Machine-learning estimates, not calculations

1. Cmcm YGe$_{3}$ (010)/I-4 ZnGa$_{2}$Se$_{4}$ (100): ML-estimated r²SCAN+rVV10 (remark: this method failed a lab check: work of separation) work of separation W$_{sep}$ 1.64 J/m2
2. Pm-3m NiAl (110)/P4$_{2}$/mnm SnO$_{2}$ (100): ML-estimated r²SCAN+rVV10 (remark: this method failed a lab check: work of separation) work of separation W$_{sep}$ 2.26 J/m2
3. Ce(111) on MoSi2(101) (molybdenum disilicide structure): ML-estimated r²SCAN+rVV10 (remark: this method has passed no lab check, and failed one on pairs that react) work of separation W$_{sep}$ 3.28 J/m2
4. I-42d SiO2(001) on I4/mcm Ba3SiO5(112): ML-estimated r²SCAN+rVV10 work of separation W$_{sep}$ 1.52 J/m2
5. Fm-3m Co (111)/P6$_{3}$/mmc VP (10-10): ML-estimated r²SCAN+rVV10 work of separation W$_{sep}$ 3.34 J/m2
6. P-3m1 HfS2(0001) on Pmc21 AlInN2(010) [wurtzite (10-10)]: ML-estimated r²SCAN+rVV10 work of separation W$_{sep}$ 0.53 J/m2
7. Pa-3 PdSb2(111) on I4/mcm TiSb2(112): ML-estimated r²SCAN+rVV10 work of separation W$_{sep}$ 1.74 J/m2
8. P63/mmc Ru(0001) on P63/mmc Sr(10-11): ML-estimated r²SCAN+rVV10 work of separation W$_{sep}$ 2.34 J/m2
9. I4/mmm VNi3(101) on Fd-3m ZrMo2(110): ML-estimated r²SCAN+rVV10 work of separation W$_{sep}$ 5.34 J/m2
10. Zr-ended ZrB$_{2}$ (0001) (aluminium diboride type) with an Ir (001) overlayer: ML-estimated r²SCAN+rVV10 (remark: this method has passed no lab check, and failed one on pairs that react) work of separation W$_{sep}$ 6.74 J/m2
11. Pm-3m LuPd (110)/Cmcm Sr$_{3}$Sn$_{2}$O$_{7}$ (100): ML-estimated r²SCAN+rVV10 (remark: this method failed a lab check: work of separation) work of separation W$_{sep}$ 1.59 J/m2
12. R-3m RbLaSe$_{2}$ (10-14)/Fm-3m PbSe (110): ML-estimated r²SCAN+rVV10 work of separation W$_{sep}$ 0.53 J/m2